Task: estimate the ML-HSE06+SOC result for InAs0.75Sb0.25/InAs on In0.375Al0.625As(001) (remark: this method failed a lab check).
Answer: conduction band discontinuity ΔEc (positive if higher in InAs) -0.1 eV

Q: What does ML-HSE06+SOC give for the InAlAs (In fraction 0.25)/In0.1875Al0.375Ga0.4375As0.75Sb0.25 heterojunction, (001) orientation, at the in-plane lattice constant of InP (remark: this method failed a lab check)?
A: The conduction band discontinuity ΔEc (positive if higher in In0.1875Al0.375Ga0.4375As0.75Sb0.25) is -0.2 eV.